Surrogate-model predictions for possibly hypothetical materials:

Formula; Method; Remark; Work of separation [J/m²]
double-layer NbFeTe2; ML-r2SCAN+rVV10; this method failed a lab check; 0.356
double-layer ThTe2Rh2; ML-r2SCAN+rVV10; this method failed a lab check; 0.457
double-layer Ti2PTe2; ML-r2SCAN+rVV10; this method failed a lab check; 0.371
bilayer NbReTe4; ML-r2SCAN+rVV10; this method failed a lab check; 0.347
double-layer Nb2PdTe6; ML-r2SCAN+rVV10; this method failed a lab check; 0.360
double-layer MgIn2Se4; ML-r2SCAN+rVV10; this method failed a lab check; 0.256
double-layer As2S3; ML-r2SCAN+rVV10; this method failed a lab check; 0.261
double-layer HgBi2S4; ML-r2SCAN+rVV10; this method failed a lab check; 0.501